Surrogate-model predictions

P3121 BaZnO2(10-10) on R-3m CuRhO2(10-14) by ML-estimated r2SCAN+rVV10 -> work per unit area to separate the interface into two free surfaces 1.74 J/m2
Ni(001) on ReB2(11−20) (rhenium diboride structure) by ML-estimated r2SCAN+rVV10 (remark: this method has passed no lab check, and failed one on pairs that react) -> reversible work per unit area to separate the interface into two free surfaces 4.89 J/m2
cubic Pt(100)/hexagonal LaCu$_2$(10$\bar{1}$1) by ML-estimated r2SCAN+rVV10 -> work per unit area to separate the interface into two free surfaces 4.36 J/m2
orthorhombic SrH$_2$(011)/cubic GaSb(110) by ML-estimated r2SCAN+rVV10 -> work per unit area to separate the interface into two free surfaces 1.08 J/m2
Fm-3m Pd(110) on R-3m RbSmS2(10-11) by ML-estimated r2SCAN+rVV10 (remark: this method failed a lab check: work of separation) -> work per unit area to separate the interface into two free surfaces 1.51 J/m2
hexagonal Ti(0001)/cubic Nb$_3$Sn(110) by ML-estimated r2SCAN+rVV10 -> work per unit area to separate the interface into two free surfaces 4.55 J/m2
tetragonal Hf$_5$Te$_4$(100)/tetragonal Hf$_3$Te$_2$(001) by ML-estimated r2SCAN+rVV10 -> work per unit area to separate the interface into two free surfaces 0.39 J/m2
W(100) (Pm$\bar{3}$n)/tetragonal Hf$_3$Ge$_2$(100) by ML-estimated r2SCAN+rVV10 -> work per unit area to separate the interface into two free surfaces 4.85 J/m2
cubic Nb$_3$Pt(100)/rhombohedral BaGeF$_6$(10$\bar{1}$0) by ML-estimated r2SCAN+rVV10 (remark: this method failed a lab check: work of separation) -> work per unit area to separate the interface into two free surfaces 1.17 J/m2
cubic ErSb(100)/cubic RbH(100) by ML-estimated r2SCAN+rVV10 (remark: this method failed a lab check: work of separation) -> work per unit area to separate the interface into two free surfaces 0.65 J/m2
hexagonal V$_2$AlC(0001)/tetragonal CoGa$_3$(111) by ML-estimated r2SCAN+rVV10 -> work per unit area to separate the interface into two free surfaces 4.09 J/m2
cubic PrMg$_2$(110)/monoclinic CoGe(001) by ML-estimated r2SCAN+rVV10 -> work per unit area to separate the interface into two free surfaces 3.27 J/m2
monoclinic Cu$_2$SiS$_3$(010)/cubic C(110) by ML-estimated r2SCAN+rVV10 -> work per unit area to separate the interface into two free surfaces 1.57 J/m2
orthorhombic AlInN$_2$(100) [wurtzite (11-20)]/cubic ZnS(110) by ML-estimated r2SCAN+rVV10 -> work per unit area to separate the interface into two free surfaces 0.64 J/m2
orthorhombic KO(111)/orthorhombic Sr$_2$Si(010) by ML-estimated r2SCAN+rVV10 -> work per unit area to separate the interface into two free surfaces 0.64 J/m2
I4/mmm TaNi2(001) on P-6m2 LiPd(0001) by ML-estimated r2SCAN+rVV10 -> work per unit area to separate the interface into two free surfaces 3.42 J/m2